Estimates, from a fitted model

Columns: ML-estimated refractive index; ML-estimated band gap [electron volts]; ML-estimated room-temperature thermal conductivity [W/(m K)]; ML-estimated shear modulus [GPa]
Al0.07Ga0.93As is 3.4 1.5 14.7 45.5
Rb2Ta2O3F6 is 1.6 5.1 1.06 22.0
LiAlH2CO5 is 1.5 7.2 2.28 31.1
K2BaMo2S8 is 2.3 2.1 1.09 9.6
LiKMoO4 is 1.6 4.4 1.95 13.7
Rb2Zn2S3O12 is 1.6 6.4 1.35 20.3
Ca3Y2(SiSe4)3 is 2.5 2.4 1.09 21.2
Ca2MnFe0.37Ga0.63S5 is 2.4 1.7 1.44 24.4